* P63/mmc La(0001) on Pnma Ca2GeO4(010), fit 2: ML-r²SCAN+rVV10 with HSE06 band edges (remark: this method failed a lab check) Ec − EF at the interface 0.43 eV
* I4₁/amd YSi₂ (001) on F4̄3m ErAuSn (110): ML-r²SCAN+rVV10 with HSE06 band edges (remark: this method failed a lab check; 4f levels left out) Ec − EF at the interface 0.05 eV